Machine-learning estimates, not calculations

crystal, symmetry, case, method, result
β-silicon nitride, "P6_3/m, hexagonal", vacancy–tellurium defect pair (VSi–TeN), ML-hybrid DFT (HSE06), "binding energy of the complex ((Te_{N}-V_{Si})^{0} from Te_{N}^{+1} + V_{Si}^{-1}, positive if bound) 6.03 eV"
HfZrO4, Pc, "interstitial K next to interstitial O, an ordered alloy", ML-hybrid DFT (HSE06), "binding energy of the complex (neutral pair from neutral constituents, positive if bound) 3.02 eV"
cubic Cu2O (cuprous oxide), "Pn-3m, cubic", vacancy–aluminum defect pair (VO–AlCu), ML-estimated hybrid DFT (HSE06), "binding energy of the complex (Fermi energy at mid-gap, positive if bound) -0.1 eV"
GaP (gallium phosphide), -, gallium–tantalum defect pair (Ga_{i}–Ta_{Ga}), ML-predicted hybrid DFT (HSE06), "binding energy of the complex (neutral pair from neutral constituents, positive if bound) 1.44 eV"